* Ag2Mo2O7 (silver dimolybdate) (space group P2_1/c), Sb substitutional on Mo: ML-r2SCAN with HSE06 band edges (remark: further charges may be stable) E(0/-1) - E_VBM 0.94 eV
* BN(0001) (P6_3/mmc)/InAs(110) (F-43m) interface, coincidence cell 3: ML-r2SCAN+rVV10 with HSE06 band edges valence band step from InAs to BN -1.71 eV
* Ti (titanium) (space group P6_3/mmc), tin dissolved at low concentration: ML-r²SCAN heat of solution ΔH_sol from the pure element -1.10 eV
* Co(10-10) (P6_3/mmc) on top of YCo5(10-10) (P6/mmm): ML-r2SCAN+rVV10 (remark: this method failed a lab check) work of separation 4.37 J/m²
* Co1 Hf2 Pt1 (space group P-6m2): ML-r²SCAN plasma energy 3.08 eV
* InN(10-10) (P6_3mc) on top of ZrN(100) (Fm-3m): ML-r2SCAN+rVV10 (remark: this method failed a lab check) work of separation 2.25 J/m²
* monolayer GeSe on PtTe: ML-r2SCAN+rVV10 with HSE06 band edges (remark: this method failed a lab check) Schottky barrier height for electrons 1.42 eV
* CaSnxGe1−xO3 (x = 0.5)/BaTiO3 heterojunction on YScO3(001): an ML model of a dielectric-dependent hybrid+SOC (remark: this method failed a lab check) valence band step from BaTiO3 to CaSn0.5Ge0.5O3 -0.88 eV